Learned estimates of DFT results for real and hypothetical materials

According to ML-HSE06, Cs2Sb2S3N2 (No. 11) has a predicted VBM–CBM gap of 2.57 eV.
At the ML-HSE06 level, ZnBe3Se4 (Pmn21) shows a predicted VBM–CBM gap of 3.91 eV.
According to ML-HSE06, Cr2MnMgSe6 (No. 132) has a predicted VBM–CBM gap of 0.00 eV.
At the ML-HSE06 level, Sc2Zn2O5 (No. 14) shows a predicted VBM–CBM gap of 4.26 eV.
According to ML-DD-RSH-CAM with spin-orbit coupling, BiCeNa2Se4 (No. 10) has a predicted VBM–CBM gap of 2.28 eV.
At the ML-HSE06 level, In3As2PdO9 (No. 2) shows a predicted VBM–CBM gap of 2.15 eV.
At the ML-HSE06 level, MgHBr2 (No. 160) shows a predicted VBM–CBM gap of 5.61 eV.
According to ML-HSE06, Mg3Sb2As4 (No. 15) has a predicted VBM–CBM gap of 0.71 eV.